Task: estimate the ML-HSE06 result for As4Zr3O12 (space group P1, #1).
Answer: electronic permittivity 3.70

Q: What does ML-r2SCAN+U+rVV10 give for the (401) face of PdNF2 (space group C2/m, #12) (from the bulk band edges)?
A: The ionization energy is 6.94 eV.

Q: What does ML-r2SCAN+U give for Mo2AgTl3O8 (space group P-1, #2)?
A: The shear modulus is 9.8 GPa.

Q: What does ML-r²SCAN give for Cs8La3YO8 (space group Immm)?
A: The phonon-limited resistivity at 300 K is 42.7 μΩ cm.

Task: estimate the ML-r2SCAN+D3 result for amorphous As36Te9Sb38S17 (remark: a learned potential made the glass).
Answer: predicted gap without tail states 1.13 eV

Task: estimate the ML-r2SCAN with HSE06 band edges result for Bi_Ba in VBiBa2O6 (space group R-3, #148) (remark: further charges may be stable).
Answer: transition level above valence band (+1/0) 1.78 eV

Task: estimate the ML model of a dielectric-dependent hybrid+SOC result for the lanthanum aluminate/lead metagermanate heterojunction, (001) orientation, at the in-plane lattice constant of PrScO3 (remark: this method failed a lab check).
Answer: electron barrier from the first layer into the second -3.42 eV

Q: What does ML-r²SCAN give for amorphous Al54Y29Si12Sr5 oxide (remark: a learned potential made the glass)?
A: The predicted gap with tail states is 4.32 eV.

Task: estimate the ML-r2SCAN with HSE06 band edges result for Hf2Si on O-terminated diamond(111) (remark: this method failed a lab check).
Answer: electron barrier 3.10 eV

Task: estimate the ML-r2SCAN with HSE06 band edges result for Li vacancy in Na2LiAgSe2 (space group Ibam) (in the growth that favours it most) (remark: further charges may be stable).
Answer: formation energy with Fermi level in mid gap 0.08 eV

Task: estimate the ML-r²SCAN result for O-terminated diamond(110) covered by beryllium.
Answer: interface energy -4.43 J/m²

Q: What does ML-r2SCAN+rVV10 give for a cubic potassium zinc fluoride (110)/cubic copper niobium selenide (100) junction (remark: this method failed a lab check)?
A: The work of separation is 0.52 J/m².

Q: What does an ML model of a dielectric-dependent hybrid+SOC give for the KxNa1−xNbO3 (x = 0.5)/LaxBi1−xInO3 (x = 0.5) heterojunction, (001) orientation, at the in-plane lattice constant of Ca0.5Pb0.5HfO3 (remark: this method failed a lab check)?
A: The hole barrier from the first layer into the second is -0.49 eV.

Q: What does ML-r2SCAN+U give for the (112) face of Ra3Ge2O7 (space group I4/mmm, #139) (from the bulk band edges)?
A: The ionization energy is 4.39 eV.

Task: estimate the ML-r2SCAN+rVV10 result for a-S51Ge25Te19Si5 (remark: a learned potential made the glass).
Answer: Young's modulus 16.7 GPa

Q: What does ML-r2SCAN+rVV10 and HSE06 give for Rb2NiTe2 (space group Ibam)?
A: The electronic permittivity is 5.32.